tetragonal CaPd4Sn in P-4m2 | ML-DFT-r2SCAN | imaginary permittivity ε″ at 633 nm 18.2
Pd2TiPt3Ge4 in P-4m2 | ML-DFT-r2SCAN | imaginary permittivity ε″ at 633 nm 24.5
tetragonal Cu9Al2Sb in P4/mmm | ML-DFT-r2SCAN | imaginary permittivity ε″ at 633 nm 11.7
orthorhombic ZrAu5Ge in Cmmm | ML-DFT-r2SCAN | imaginary permittivity ε″ at 633 nm 23.7
tetragonal Fe3Rh4 in I4/mmm | ML-DFT-r2SCAN | imaginary permittivity ε″ at 633 nm 28.7
tetragonal Ti2V2Mn in I4/mmm | ML-DFT-r2SCAN | imaginary permittivity ε″ at 633 nm 22.6
tetragonal Ag3Au12Al in P4/mmm | ML-DFT-r2SCAN | imaginary permittivity ε″ at 633 nm 3.7
monoclinic Mg3NiZn in C2/m | ML-DFT-r2SCAN | imaginary permittivity ε″ at 633 nm 24.8
hexagonal BaTiSiPd5 in P6mm | ML-DFT-r2SCAN | imaginary permittivity ε″ at 633 nm 21.6
orthorhombic TiNb2Ir in Ama2 | ML-DFT-r2SCAN | imaginary permittivity ε″ at 633 nm 37.5
BaYS2 in R3m | ML-r²SCAN+rVV10 | imaginary permittivity ε″ at 633 nm 1.4
tetragonal Rh2ZnSn2 in P4/mbm | ML-DFT-r2SCAN | imaginary permittivity ε″ at 633 nm 17.4